Surrogate-model predictions

tetragonal Ir3Si (001) deposited on cubic VN (100) | ML-predicted r2SCAN+rVV10 | work of separation W_sep: 2.86 J/m2
face-centered cubic Pb (100) deposited on tetragonal YSi2 (001) | ML-predicted r2SCAN+rVV10 | work of separation W_sep: 1.07 J/m2
full-Heusler Co2MnSn (100) deposited on cubic ZnAl2O4 (110) | ML-predicted r2SCAN+rVV10 (remark: this method failed a lab check: work of separation) | work of separation W_sep: 1.86 J/m2
orthorhombic Ag3Sn (100) deposited on cubic ZrRh3 (100) | ML-predicted r2SCAN+rVV10 | work of separation W_sep: 3.25 J/m2